Gd2MoO5 (space group Cm, no. 8), 300 K / ML-r²SCAN / lattice contribution to thermal conductivity in the isotopically pure limit 6.7 W/m·K
InGa2N3 (space group P6_1, no. 169), 300 K / ML-r²SCAN / lattice contribution to thermal conductivity in the isotopically pure limit 62 W/m·K
Zn3Cd2Bi2S8 (space group R3c, no. 161), 300 K / ML-r²SCAN+rVV10 / lattice contribution to thermal conductivity in the isotopically pure limit 1.55 W/m·K
BaGaAsO (space group P6_3mc, no. 186) / ML-r²SCAN / isotopically pure average lattice thermal conductivity at 300 K (r2SCAN, BTE) 6.3 W/m·K